Values estimated by a neural network for real and hypothetical materials:

According to ML-r²SCAN, MgZn5 (P-62m) has a transverse sound speed of 2.52 km/s.
According to ML-r²SCAN, intermetallic YMg2Ni6 (P6/mmm) has a transverse sound speed of 3.00 km/s.
According to ML-r²SCAN, intermetallic HfW2Pt9 (P4/mmm) has a transverse sound speed of 2.23 km/s.
At the ML-r2SCAN+rVV10 level, Na2Cu2US4 (sodium copper uranium sulfide) (C2/m) shows a transverse sound speed of 2.18 km/s.